# Estimates from a network trained on simulations for known or invented materials (not simulated directly)

formula; symmetry; functional; elastic constant (C13) [GPa]
EuPd2Sn2; I4/mmm; ML-DFT-r2SCAN; 75